Learned estimates of DFT results for real and hypothetical materials (not calculations).

Calculations on nickel platinum germanide (NiPt2Ge4) in C2/m with ML-DFT (r2SCAN) yield a predicted band gap including spin-orbit coupling of 0.00 eV.